Au2HfSc5 in I4/m was studied in ML-r²SCAN, where its predicted band gap Eg equals 0.00 eV.
Within ML-r²SCAN, Sc2BaO2 in I4/mmm is found to have a formation energy from the elements of -2.47 eV atom⁻¹.